Surrogate-model predictions

ML-r2SCAN+rVV10 run on tetragonal pentatungsten trisilicide (110) deposited on wurtzite copper(I) iodide (112̄0) (remark: this method failed a lab check: work of separation) finished: ideal work of separation = 1.43 J m⁻²
ML-r2SCAN+rVV10 run on cubic holmium monotelluride (100) deposited on hexagonal BaAg₅(101̄0) finished: ideal work of separation = 1.21 J m⁻²
ML-r2SCAN+rVV10 run on Fdd2 Y3Ge5(010) on Pm-3m CuAu3(100) finished: ideal work of separation = 2.38 J m⁻²
ML-r2SCAN+rVV10 run on fcc platinum(110) deposited on orthorhombic ZrGeTe₄(010) (remark: this method failed a lab check: work of separation) finished: ideal work of separation = 1.98 J m⁻²
ML-r2SCAN+rVV10 run on tetragonal Ga₂AsP(100) [zincblende (110)] deposited on rhombohedral calcium hexafluoroplatinate (011̄2) finished: ideal work of separation = 0.69 J m⁻²
ML-r2SCAN+rVV10 run on P63/mmc Sr(10-11) on P63/mmc La(0001) finished: ideal work of separation = 1.13 J m⁻²
ML-r2SCAN+rVV10 run on rhombohedral RbDyS₂(101̄1) deposited on tetragonal barium titanate (100) finished: ideal work of separation = 0.95 J m⁻²
ML-r2SCAN+rVV10 run on rhenium(0001) on top of Ca-terminated calcium stannate (010) (orthorhombic perovskite type) (remark: this method failed a lab check: a work of adhesion's change between two substrates) finished: ideal work of separation = 1.3 J m⁻²
ML-r2SCAN+rVV10 run on orthorhombic zinc silicon nitride (010) deposited on monoclinic lutetium niobate (010) finished: ideal work of separation = 2.3 J m⁻²
ML-r2SCAN+rVV10 run on rhombohedral Ti₈C₅(011̄5) deposited on orthorhombic niobium monoboride (010) finished: ideal work of separation = 4.64 J m⁻²
ML-r2SCAN+rVV10 run on cuprite cuprous oxide (110) deposited on zinc-blende zinc telluride (100) finished: ideal work of separation = 1.47 J m⁻²
ML-r2SCAN+rVV10 run on chalcopyrite silver indium telluride (110) deposited on cubic ScPdSb(110) finished: ideal work of separation = 1.6 J m⁻²
ML-r2SCAN+rVV10 run on P6/mmm TaB2(0001) on Cmce KO(111) (remark: this method failed a lab check: work of separation) finished: ideal work of separation = 0.75 J m⁻²
ML-r2SCAN+rVV10 run on cubic rubidium telluride (111) deposited on cubic barium zirconate (110) finished: ideal work of separation = 0.29 J m⁻²
ML-r2SCAN+rVV10 run on lithium(110) on top of indium tantalate (010) (wolframite type) (remark: this method failed a lab check: a work of adhesion's change between two substrates) finished: ideal work of separation = 2.47 J m⁻²
ML-r2SCAN+rVV10 run on P2/c YTaO4(010) on I-42d CaGeN2(110) finished: ideal work of separation = 1.47 J m⁻²
ML-r2SCAN+rVV10 run on cubic iridium(111) deposited on orthorhombic perovskite SRO(010) finished: ideal work of separation = 2.58 J m⁻²
ML-r2SCAN+rVV10 run on fcc gold(110) deposited on monoclinic neodymium diselenide (100) (remark: this method failed a lab check: work of separation) finished: ideal work of separation = 1.09 J m⁻²
ML-r2SCAN+rVV10 run on Pm-3n Nb3Sn(110) on P-4m2 HgCdTe2(100) [zincblende (110)] (remark: this method failed a lab check: work of separation) finished: ideal work of separation = 2.52 J m⁻²
ML-r2SCAN+rVV10 run on η′-Cu₆Sn₅(100) deposited on orthorhombic strontium metavanadate (001) (remark: this method failed a lab check: work of separation) finished: ideal work of separation = 0.62 J m⁻²
ML-r2SCAN+rVV10 run on Pm-3m Ni3Si(100) on I4/mmm TiAl3(112) finished: ideal work of separation = 4.69 J m⁻²
ML-r2SCAN+rVV10 run on P63/mcm Sc5Ge3(10-10) on I4/mcm Ta2Si(101) finished: ideal work of separation = 3.76 J m⁻²
ML-r2SCAN+rVV10 run on silicon carbide (110) (F4̄3m) deposited on orthorhombic RbO(011) finished: ideal work of separation = 0.51 J m⁻²
ML-r2SCAN+rVV10 run on orthorhombic iron diselenide (010) deposited on tetragonal tin dioxide (101) finished: ideal work of separation = 1.35 J m⁻²
ML-r2SCAN+rVV10 run on cubic magnesium sulfide (100) deposited on monoclinic bismuth vanadate (111̄) finished: ideal work of separation = 0.51 J m⁻²
ML-r2SCAN+rVV10 run on α-BiNbO₄(100) deposited on hexagonal zinc oxide (112̄0) finished: ideal work of separation = 1.45 J m⁻²
ML-r2SCAN+rVV10 run on cobalt(0001) on top of Sn-terminated zirconium tin carbide (0001) (211 MAX type) (remark: this method has passed no lab check, and failed one on pairs that react) finished: ideal work of separation = 3.31 J m⁻²
ML-r2SCAN+rVV10 run on Im-3m Na(110) on R-3m KPrTe2(0001) (remark: this method failed a lab check: work of separation) finished: ideal work of separation = 0.27 J m⁻²
ML-r2SCAN+rVV10 run on cubic SrTl(110) deposited on cubic iridium(110) finished: ideal work of separation = 3.09 J m⁻²
ML-r2SCAN+rVV10 run on monoclinic HgCdO₂(100) deposited on trigonal magnesium chloride (0001) finished: ideal work of separation = 0.31 J m⁻²
ML-r2SCAN+rVV10 run on α-MoB(001) deposited on tetragonal actinium oxybromide (001) (remark: this method failed a lab check: work of separation) finished: ideal work of separation = 0.56 J m⁻²
ML-r2SCAN+rVV10 run on antimony(0001) on top of lithium chloride (110) (rock salt type) (remark: this method failed a lab check: a work of adhesion's change between two substrates) finished: ideal work of separation = 0.24 J m⁻²